Task: estimate the ML-HSE06 result for La on the Sr site (LaSr) in Sr2SnO4 (Cmce, No. 64) (remark: further charges may be stable).
Answer: (+/0) CTL above the VBM 4.69 eV

Task: estimate the ML-DD-RSH-CAM result for an In self-interstitial (In_{i}) in InGa2As3 (F-43m, No. 216) (remark: further charges may be stable).
Answer: (+/0) CTL above the VBM 0.92 eV

Q: What does ML-r2SCAN+rVV10 with HSE06 band edges give for Br on the S site (BrS) in GeS2 (P4_2/nmc, No. 137) (remark: further charges may be stable)?
A: The (+/0) CTL above the VBM is 1.39 eV.

Q: What does ML-HSE06 give for Au on Ga's site in Ga2SiO5 (Pnnm) (remark: further charges may be stable)?
A: The (+/0) CTL above the VBM is 1.34 eV.

Q: What does ML-r2SCAN+rVV10 with HSE06 band edges give for an Y-on-Ba antisite (YBa) in BaYCuS3 (Cmcm, No. 63) (remark: further charges may be stable)?
A: The (+/0) CTL above the VBM is 2.06 eV.

Q: What does ML-r2SCAN with HSE06 band edges give for an O self-interstitial (O_{i}) in YAl7V24O72 (P-1, No. 2) (remark: further charges may be stable)?
A: The (+/0) CTL above the VBM is 1.58 eV.

Task: estimate the ML-r2SCAN+rVV10 with HSE06 band edges result for a Si self-interstitial (Si_{i}) in SiSe2 (P4_2/nmc, No. 137) (remark: further charges may be stable).
Answer: (+/0) CTL above the VBM 1.07 eV

Q: What does ML-HSE06 give for Cl on O's site in Na3SbO3 (I-43m) (remark: further charges may be stable)?
A: The (+/0) CTL above the VBM is 2.03 eV.

Q: What does ML-HSE06 give for Au on the O site (Au_{O}) in maricite-type AgMgVO4 (remark: further charges may be stable)?
A: The (+/0) CTL above the VBM is 1.90 eV.

Task: estimate the ML-r2SCAN with HSE06 band edges result for Si on the Ga site (SiGa) in ordered Ga0.5Al0.5P (R3m, No. 160) (remark: further charges may be stable).
Answer: (+/0) CTL above the VBM 2.21 eV

Task: estimate the ML-r2SCAN with HSE06 band edges result for Nb on the Zr site (NbZr) in CaSb2ZrO6 (R3, No. 146) (remark: further charges may be stable).
Answer: (+/0) CTL above the VBM 2.70 eV

Q: What does ML-HSE06 give for Br on the O site (BrO) in ErMoO4Cl (C2/m, No. 12) (remark: further charges may be stable; 4f levels left out)?
A: The (+/0) CTL above the VBM is 2.30 eV.

Q: What does ML-r2SCAN with HSE06 band edges give for N on the O site (NO) in Li5TaO5 (C2/m, No. 12) (remark: further charges may be stable)?
A: The (+/0) CTL above the VBM is 1.29 eV.

Q: What does ML-r2SCAN with HSE06 band edges give for N on Se's site in ThOSe (P4/nmm) (remark: further charges may be stable)?
A: The (+/0) CTL above the VBM is 0.30 eV.

Q: What does ML-HSE06 give for a H interstitial defect (H_{i}) in Pb2ZrTiO6 (R3m, No. 160) (remark: further charges may be stable)?
A: The (+/0) CTL above the VBM is 3.25 eV.

Q: What does ML-HSE06 give for Mo on the Mg site (MoMg) in ordered Mg0.75Hg0.25S (P-43m, No. 215) (remark: further charges may be stable)?
A: The (+/0) CTL above the VBM is 2.24 eV.

Task: estimate the ML-HSE06 result for O on the As site (OAs) in MgSnAs2 (I-42d, No. 122) (remark: further charges may be stable).
Answer: (+/0) CTL above the VBM 0.40 eV

Q: What does ML-r2SCAN with HSE06 band edges give for the Sm vacancy (VSm) in Sm3NbO7 (P2_1/c, No. 14) (remark: further charges may be stable; 4f levels left out)?
A: The (+/0) CTL above the VBM is 1.27 eV.

Task: estimate the ML-HSE06 result for the Sn vacancy (VSn) in BeSnAs2 (I-42d, No. 122) (remark: further charges may be stable).
Answer: (+/0) CTL above the VBM 0.07 eV

Task: estimate the ML-r2SCAN+rVV10 with HSE06 band edges result for a Te self-interstitial (Te_{i}) in Ga2TeSe2 (Cc, No. 9) (remark: further charges may be stable).
Answer: (+/0) CTL above the VBM 0.53 eV

Q: What does ML-HSE06 give for a H interstitial defect (H_{i}) in MgIn2SnAs4 (I-42m, No. 121) (remark: further charges may be stable)?
A: The (+/0) CTL above the VBM is 0.90 eV.

Task: estimate the ML-r2SCAN with HSE06 band edges result for an O self-interstitial (O_{i}) in TiO2 (P4_2/mnm, No. 136) (remark: further charges may be stable).
Answer: (+/0) CTL above the VBM 0.86 eV

Task: estimate the ML-PBE0 result for Nb on the Hf site (NbHf) in HfO2 (P2_1/c, No. 14) (remark: further charges may be stable).
Answer: (+/0) CTL above the VBM 3.87 eV

Q: What does ML-DD-RSH-CAM give for the O vacancy (VO) in Ba2Ti3O8 (Cmmm, No. 65) (remark: further charges may be stable)?
A: The (+/0) CTL above the VBM is 4.01 eV.